# A fitted model's guesses for real and hypothetical materials (not simulated directly)

compound & functional & remark & electron barrier from the first layer into the second [eV] \\
\hline
GaP0.375Sb0.625/Al0.1875Ga0.8125As0.875P0.125 on InP(110) & ML-HSE06 + spin-orbit coupling & this method failed a lab check & -0.44 \\